formula & space group & functional & imaginary part of the interband dielectric function at 5 eV \\
\hline
AgGa$_{4}$Rh$_{2}$Ru$_{2}$Sb$_{3}$ & Pmmm, #47 & ML-r2SCAN & 11.6 \\
RuTi$_{8}$ & I4/mmm, #139 & ML-r2SCAN & 7.77 \\
Ge$_{4}$N$_{8}$P$_{3}$Ti$_{16}$U & P$\bar{6}$, #174 & ML-r2SCAN & 9.6 \\
Ba$_{2}$Cu$_{2}$Ge$_{3}$ & Cmcm, #63 & ML-r2SCAN & 7.01 \\
Sc4CoBi6Pd & P63mc & ML-r2SCAN & 7.61 \\
CaGeIn$_{2}$Ir & P4/nmm, #129 & ML-r2SCAN & 6.69 \\
Co$_{2}$In$_{3}$Y$_{3}$ & C2/m, #12 & ML-r2SCAN & 7.01 \\
Ag$_{3}$Ca$_{2}$Ir$_{4}$Sn & P$\bar{4}$m2, #115 & ML-r2SCAN & 5.59 \\
Ba3Cu2Sb4 & C2/m & ML-r2SCAN+rVV10 & 6.99 \\
S$_{6}$Sn$_{3}$Tl$_{2}$ & C2/m, #12 & ML-r2SCAN+rVV10 & 10.3 \\
In$_{3}$Pd$_{12}$Sn & P4/mmm, #123 & ML-r2SCAN & 5.56 \\
Al$_{2}$Ca$_{2}$In$_{3}$ & C2/m, #12 & ML-r2SCAN & 3.87 \\